Surrogate-model predictions

With ML-predicted r2SCAN+rVV10, we obtain for cubic V(111) on top of tetragonal PbF4(001) (remark: this method failed a lab check: work of separation) a work per unit area to separate the interface into two free surfaces of 6.9 J/m².
Calculations on cubic VIr3(110) on top of orthorhombic GdScO3(100) with ML-predicted r2SCAN+rVV10 (remark: this method failed a lab check: work of separation) yield a work per unit area to separate the interface into two free surfaces of 2.84 J/m².
Calculations on cubic SmRh(111) on top of rhombohedral MoS2(0001) with ML-predicted r2SCAN+rVV10 (remark: this method failed a lab check: work of separation) yield a work per unit area to separate the interface into two free surfaces of 1.55 J/m².
With ML-predicted r2SCAN+rVV10, we obtain for cubic La2Zr2O7(110) on top of hexagonal CrSi2(10-10) a work per unit area to separate the interface into two free surfaces of 1.44 J/m².
With ML-predicted r2SCAN+rVV10, we obtain for Cu(001) on Si-ended Mo5Si3(110) (W5Si3 structure) (remark: this method has passed no lab check, and failed one on pairs that react) a reversible work per unit area to separate the interface into two free surfaces of 3.18 J/m².
Calculations on Cmcm TiSi2(001) on P212121 Ag2SiO3(001) with ML-predicted r2SCAN+rVV10 (remark: this method failed a lab check: work of separation) yield a work per unit area to separate the interface into two free surfaces of 2.32 J/m².
With ML-predicted r2SCAN+rVV10, we obtain for cubic Al(100) on top of cubic CeO2(111) (remark: this method failed a lab check: work of separation) a work per unit area to separate the interface into two free surfaces of 1.59 J/m².
Calculations on monoclinic GdTaO4(010) on top of rhombohedral GaGeTe(0001) with ML-predicted r2SCAN+rVV10 yield a work per unit area to separate the interface into two free surfaces of 0.29 J/m².
With ML-predicted r2SCAN+rVV10, we obtain for hexagonal Tm(10-11) on top of hexagonal Os(0001) a work per unit area to separate the interface into two free surfaces of 4.23 J/m².
Calculations on orthorhombic WTe2(001) on top of orthorhombic Ca3GeO(121) with ML-predicted r2SCAN+rVV10 (remark: this method failed a lab check: work of separation) yield a work per unit area to separate the interface into two free surfaces of 0.77 J/m².
With ML-predicted r2SCAN+rVV10, we obtain for hexagonal Ti2InN(0001) on top of cubic Pd(111) a work per unit area to separate the interface into two free surfaces of 5.68 J/m².
With ML-predicted r2SCAN+rVV10, we obtain for hexagonal Cr2AlC(0001) on top of orthorhombic Bi2O2S(110) (remark: this method failed a lab check: work of separation) a work per unit area to separate the interface into two free surfaces of 2.19 J/m².
With ML-predicted r2SCAN+rVV10, we obtain for cubic VH2(110) on top of tetragonal MoO2(001) a work per unit area to separate the interface into two free surfaces of 2.46 J/m².
With ML-predicted r2SCAN+rVV10, we obtain for hexagonal Zr2N2S(0001) on top of 6H SiC(0001)B a work per unit area to separate the interface into two free surfaces of 1.73 J/m².
With ML-predicted r2SCAN+rVV10, we obtain for trigonal CaCd2P2(0001) on top of cubic ZrO2(111) a work per unit area to separate the interface into two free surfaces of 0.65 J/m².
With ML-predicted r2SCAN+rVV10, we obtain for P63/mmc V2AlC(0001) on Fm-3m ThSe(100) a work per unit area to separate the interface into two free surfaces of 2.5 J/m².